Predictions of a model fitted to DFT for possibly hypothetical materials (not calculations).

| Formula | Space group | Case | Theory | Remark | Result |
|---|---|---|---|---|---|
| Rb2Ga6H6 | Fm-3m | - | ML-r²SCAN | - | high-frequency relative permittivity 6.57 |
| film of Im-3m Ta(100) on Cmcm YBO$_{3}$(100) | - | - | ML-r2SCAN+rVV10 with HSE06 band edges | this method failed a lab check | n-type SBH 2.30 eV |
| P4/mbm Nb3B2(100) on Pmn21 Cu2ZnSiS4(110) | - | - | ML-r2SCAN+rVV10 with HSE06 band edges | this method failed a lab check | n-type SBH 1.41 eV |
| Re$_{2}$P/4H-SiC(000-1) | - | - | ML-r²SCAN | - | interface energy per unit area 1.93 J m-2 |
| amorphous Al18Te51Se27S4 | - | - | ML-r²SCAN | a learned potential made the glass | total dielectric constant (electronic + ionic) 21.5 |
| amorphous Si64Sr24Sc12 oxide | - | - | an ML model of a learned potential | - | ρ$_{mass}$ 3.00 g/cm³ |
| Hg3Te2S | Cc | - | ML-r2SCAN+rVV10 | without LO-TO splitting | highest-frequency Γ mode without LO–TO splitting 249 cm-1 |
| amorphous silicon boron aluminum oxynitride (B/(Si+B+Al) = 0.26, Al/(Si+B+Al) = 0.13, N/(N+O) = 0.45) | - | - | ML-r²SCAN | a learned potential made the glass | total dielectric constant (electronic + ionic) 5.85 |
| TaRhCa$_{2}$O$_{6}$ | Fm-3m | (111) surface | ML-r²SCAN | - | E$_{surf}$ 1.79 J m-2 |
| Sn$_{2}$K$_{2}$Ge$_{2}$O$_{7}$ | P-3m1 | - | ML-r²SCAN | - | hole effective mass 1.66 m_e |
| BiLiNaKO$_{4}$ | P2/c | - | ML-r2SCAN+rVV10 | - | hole effective mass 5.1 m_e |
| Fe$_{10}$In$_{14}$Zn$_{7}$Nb$_{20}$ | P-31m | (10-11) surface | ML-r²SCAN | - | E$_{vac}$ − E$_{F}$ 4.16 eV |
| Bi$_{3}$TiBa$_{7}$Cs$_{3}$Sb$_{4}$ | C2/c | - | ML-r2SCAN+rVV10 | - | elastic shear modulus 10.3 GPa |
| amorphous Ti$_{0.83}$W$_{0.09}$Si$_{0.08}$O$_{2.09}$ | - | - | ML-r2SCAN+rVV10 | a learned potential made the glass | mass density ρ$_{m}$ 4.10 g/cm³ |
| bilayer TiBr2 | - | - | ML-r2SCAN+rVV10 | this method failed a lab check | W$_{sep}$ 0.201 J m-2 |
| amorphous Ge$_{0.14}$Si$_{0.13}$Se$_{0.73}$ | - | - | ML-r2SCAN+rVV10 | a learned potential made the glass | mass density ρ$_{m}$ 3.78 g/cm³ |
| Ba2FeAsO4 | P1 | - | ML-r²SCAN | - | total (electronic + ionic) dielectric constant 15.2 |
| Ga3Te2S2 | C2/m | (001) surface | ML-r2SCAN+rVV10 | - | E$_{vac}$ − E$_{F}$ 4.92 eV |
| TiFrTe$_{2}$ | C2/c | - | ML-r2SCAN+rVV10 | - | hole effective mass 8.1 m_e |
| Ta4GeAlC2 | P-6m2 | - | ML-r²SCAN | - | formation energy from the elements -0.53 eV atom⁻¹ |
| La$_{0.5}$Y$_{0.5}$Al$_{0.25}$Sc$_{0.75}$O$_{3}$–LaY$_{0.25}$Sc$_{0.75}$O$_{3}$ heterointerface, strained to SrTiO$_{3}$ (001) | - | - | an ML model of a dielectric-dependent hybrid+SOC | this method failed a lab check | conduction band step from La$_{0.5}$Y$_{0.5}$Al$_{0.25}$Sc$_{0.75}$O$_{3}$ to LaSc$_{0.75}$Y$_{0.25}$O$_{3}$ -0.06 eV |
| amorphous Se14As22Sb64 | - | - | ML-r2SCAN+D3 | a learned potential made the glass | predicted E$_{g}$ (without band tails) 1.04 eV |
| Al$_{2}$Fe$_{3}$B$_{2}$ | Cmmm | - | ML-r²SCAN | - | resistivity ρ at 300 K 40.0 micro-ohm cm |
| PtBeBr$_{6}$ | Ibam | - | ML-HSE | - | predicted bandgap 2.11 eV |
| Bi$_{2}$In$_{3}$Rb$_{10}$Br$_{25}$ | P-1 | - | ML-r2SCAN+rVV10 | - | formation energy from the elements -1.50 eV atom⁻¹ |
| ordered Ba$_{0.75}$Ca$_{0.25}$S | P4/mmm | (101) surface | ML-r2SCAN+rVV10 | - | IP 4.38 eV |
| monolayer InSe on VSe2 | - | - | ML-r2SCAN+rVV10 with HSE06 band edges | this method failed a lab check | n-type SBH 1.05 eV |
| crystalline Ni$_{3}$Ru in contact with HfO$_{2}$ | - | - | ML-r²SCAN | a learned potential made the glass; this method failed a lab check | effective work function of the metal on the dielectric 4.65 eV |
| F-43m ScNiSb(110)/Aea2 Si$_{2}$CN$_{4}$(100) interface | - | - | ML-r2SCAN+rVV10 | this method failed a lab check | ideal work of separation 1.52 J m-2 |
| Ni$_{3}$Sb/Ga$_{2}$AsSb(110) | - | - | ML-r²SCAN | - | interface energy per unit area 0.50 J m-2 |
| magnesium indium selenide | I-4 | - | ML-r2SCAN, quasi-harmonic to first order | - | direction-averaged linear expansion coefficient α$_{L}$(300 K) computed with the r2SCAN functional 7.6 10⁻⁶/K |
| LiN | Pnma | - | ML-r2SCAN, quasi-harmonic to first order | - | direction-averaged linear expansion coefficient α$_{L}$(300 K) computed with the r2SCAN functional 25.8 10⁻⁶/K |